# Predictions of a model fitted to DFT (not first-principles results)

ML-r²SCAN predicts that the (110) Cu2Pt5Y3 surface (P4/mbm, #127) has an electron work function of 3.83 eV. ML-r²SCAN predicts that the (116) Al3Ba8Li3Sn6Y4 surface (I4/mmm, #139) has an electron work function of 2.82 eV.